Task: estimate the ML-r²SCAN result for tetragonal Al3In2Ge3Te12As11 [I-4m2].
Answer: predicted electronic band gap 0.52 eV